Estimates from a network trained on simulations for possibly hypothetical materials (not simulated directly):

Compound & Theory & Remark & Work of separation W_sep [J m-2] \\
\hline
NbTcTe₄ in bilayer form & ML-r2SCAN+rVV10 & this method failed a lab check & 0.348 \\